A fitted model's guesses for possibly hypothetical materials (not simulated directly)

We ran ML-r2SCAN+rVV10 with HSE06 band edges on the tetragonal TaP(001)/antifluorite Na<sub>2</sub>Te(110) interface (remark: this method failed a lab check) and found that its n-SBH is 0.3 eV.
When Tl2AuBr4 [P42/n] is calculated with ML-HSE06, the estimated bandgap is 1.2 eV.
We ran ML-r2SCAN+rVV10 on In<sub>2</sub>NiS<sub>6</sub>Sr [Pmc2<sub>1</sub>] and found that its estimated bandgap is 0.5 eV.
When the GaSb/In<sub>0.25</sub>Al<sub>0.3125</sub>Ga<sub>0.4375</sub>As<sub>0.25</sub>Sb<sub>0.75</sub> heterojunction, coherently strained to (001)-oriented GaSb is calculated with ML-HSE06 + SOC (remark: this method failed a lab check), the conduction band offset (In<sub>0.25</sub>Al<sub>0.3125</sub>Ga<sub>0.4375</sub>As<sub>0.25</sub>Sb<sub>0.75</sub> relative to GaSb) is 0.0 eV.
We ran ML-r2SCAN+rVV10 on the Ti(0001)/TaN-terminated Ta<sub>2</sub>N(10−11) (ε-Fe2N type) interface (remark: this method failed a lab check) and found that its W<sub>sep</sub> is 4.4 J m⁻².
We ran ML-r2SCAN+rVV10 on amorphous Ti<sub>0.74</sub>Y<sub>0.21</sub>Bi<sub>0.05</sub>O<sub>1.87</sub> (remark: a learned potential made the glass) and found that its formation energy is -3.4 eV atom⁻¹.
We ran ML-r2SCAN with HSE06 band edges on CuS on top of InAs(100) (remark: this method failed a lab check) and found that its n-SBH is -0.4 eV.
We ran ML-r2SCAN+rVV10 on monolayer SnS on Ir(110) and found that its unrelaxed work of separation W<sub>sep</sub> is 3.6 J m⁻².
We ran ML-r2SCAN+rVV10 on BL WAg<sub>2</sub>S<sub>4</sub> (remark: this method failed a lab check) and found that its work of separation W<sub>sep</sub> is 0.24 J m⁻².
We ran an ML model of a learned potential on amorphous Ge25Se59As16 and found that its specific mass is 4.1 g/cc.
We ran ML-r2SCAN+rVV10 on the interchange of one Hg atom and one Mg atom in HgMg<sub>2</sub>Se<sub>3</sub> [Cc] (charge: 0) and found that its energy cost of swapping two nearby atoms is 0.0 eV.
We ran ML-HSE06 with spin-orbit coupling where it matters, averaged at 300 K on LiPa<sub>2</sub>Rb<sub>2</sub>Se<sub>6</sub> [C2/m] and found that its avg. m<sub>h</sub>* at the HSE06 level is 23 m_0.
We ran an ML model of the study of adsorption in HSE06 (starting from r2SCAN's structures) on the (0001) surface of SiMo6IrSe2S8 [P-31m] and found that its CO adsorption energy (HSE06) is -1.4 eV.
We ran ML-r2SCAN on iridium dissolved at low concentration in Sc (scandium) [P6<sub>3</sub>/mmc] and found that its enthalpy of solution from the pure element is -1.4 eV.
When the (111) surface of Y2FePtC [P4/mmm] is calculated with ML-r2SCAN, the surface energy γ is 1.6 J m⁻².
We ran ML-r2SCAN+rVV10 with HSE06 band edges on R-3c Fe2O3(0001) on P-3m1 Rb2PtC2(10-10) and found that its valence band offset (Fe<sub>2</sub>O<sub>3</sub> relative to Rb<sub>2</sub>PtC<sub>2</sub>) is -1.8 eV.